# Learned estimates of DFT results for possibly hypothetical materials

crystal & space group & theory & result \\
\hline
Li₅PtO₅ & C2/m & ML-r2SCAN meta-GGA & elastic shear modulus 57 GPa \\
interface between Re(0001) and YPO₄(100) & - & ML-r2SCAN+rVV10 with HSE06 band edges & φ_Bn 3.59 eV \\